Machine-learning estimates, not calculations

P42/nmc Zn3P2(001) deposited on P-43m Cu3TaSe4(100) | ML-estimated r²SCAN+rVV10 | interfacial work of separation 0.8 J/m²
I4/mcm Pt3Ge(101) deposited on Fm-3m CaS(100) | ML-estimated r²SCAN+rVV10 (remark: this method failed a lab check: work of separation) | interfacial work of separation 1.1 J/m²
P63mc BeO(10-10) on I4/mmm Rb2HgO2(001) | ML-estimated r²SCAN+rVV10 | interfacial work of separation 0.3 J/m²
Pnma CoB(210) deposited on Pnma MoO3(100) | ML-estimated r²SCAN+rVV10 (remark: this method failed a lab check: work of separation) | interfacial work of separation 1.2 J/m²
P4/mmm MnPd(001) deposited on I-42d CaGeN2(001) | ML-estimated r²SCAN+rVV10 (remark: this method failed a lab check: work of separation) | interfacial work of separation 2.9 J/m²
Fm-3m Co(111) on Pnnm CaCl2(110) | ML-estimated r²SCAN+rVV10 (remark: this method failed a lab check: work of separation) | interfacial work of separation 0.6 J/m²
film of Ce(111) on fluorite-type NiSi2(110) | ML-estimated r²SCAN+rVV10 (remark: this method has passed no lab check, and failed one on pairs that react) | interfacial work of separation 3 J/m²
Pm-3m ScAl3(111) on P63/mmc V2GaC(0001) | ML-estimated r²SCAN+rVV10 | interfacial work of separation 4.5 J/m²
I4/mcm Mo5Si3(110) deposited on Pm-3m MgPd(100) | ML-estimated r²SCAN+rVV10 | interfacial work of separation 3.8 J/m²
Pnnm FeAs2(010) deposited on Pca21 ZrO2(110) | ML-estimated r²SCAN+rVV10 | interfacial work of separation 1 J/m²
R-3 Ba2BiSbO6(01-12) deposited on Fdd2 Sr3As4(110) | ML-estimated r²SCAN+rVV10 | interfacial work of separation 1.1 J/m²
Pm-3m CsBr(100) deposited on P4/nmm PbClF(001) | ML-estimated r²SCAN+rVV10 | interfacial work of separation 0.3 J/m²
P63/mmc Zr2InN(0001) deposited on Pa-3 ZnSe2(110) | ML-estimated r²SCAN+rVV10 (remark: this method failed a lab check: work of separation) | interfacial work of separation 3.7 J/m²
Pnma Pt2Ge3(001) on P42/nmc Nb4O5(101) | ML-estimated r²SCAN+rVV10 | interfacial work of separation 2.1 J/m²
Fm-3m PtIn2(111) deposited on Fd-3m Ge(111) | ML-estimated r²SCAN+rVV10 (remark: this method failed a lab check: work of separation) | interfacial work of separation 1.7 J/m²
Cmc21 Ag2GeS3(100) on Fm-3m HfO2(111) | ML-estimated r²SCAN+rVV10 | interfacial work of separation 0.4 J/m²
Fd-3m LaMg2(110) deposited on R-3m B6As(10-11) | ML-estimated r²SCAN+rVV10 (remark: this method failed a lab check: work of separation) | interfacial work of separation 3.1 J/m²
Fm-3m Ir(100) deposited on P63/mmc Pt2Si3(0001) | ML-estimated r²SCAN+rVV10 | interfacial work of separation 4.6 J/m²
P-3m1 ZrTe2(0001) deposited on P63/mmc PdTe(10-10) | ML-estimated r²SCAN+rVV10 | interfacial work of separation 0.3 J/m²
I4/mmm CaO2(001) deposited on Fm-3m MgO(100) | ML-estimated r²SCAN+rVV10 | interfacial work of separation 0.5 J/m²
Fm-3m Al(111) deposited on Pm-3m SrTl(110) | ML-estimated r²SCAN+rVV10 | interfacial work of separation 1.4 J/m²
Pmmn TaNi3(001) deposited on Pnma YCuS2(100) | ML-estimated r²SCAN+rVV10 (remark: this method failed a lab check: work of separation) | interfacial work of separation 1.7 J/m²
Fm-3m Ir(111) deposited on Pm-3m SrHg(100) | ML-estimated r²SCAN+rVV10 | interfacial work of separation 3 J/m²
Cmmm BiTi8O7(010) deposited on Pbca ZnSb(010) | ML-estimated r²SCAN+rVV10 (remark: this method failed a lab check: work of separation) | interfacial work of separation 1.2 J/m²